Surrogate-model predictions

{"compound": "monoclinic HfO2", "space_group": "P21/c", "system": "Si on Hf's site next to interstitial Na", "method": "surrogate DFT-HSE06", "remark": "shallow levels aren't counted", "transition level above valence band (+1/0) [eV]": 4.51}
{"compound": "hexagonal gallium nitride", "system": "Mn_Ga-Ge_Ga", "method": "ML-predicted DFT-HSE06", "binding energy (positive if they attract) (Fermi level at the conduction band's bottom) [eV]": 0.52}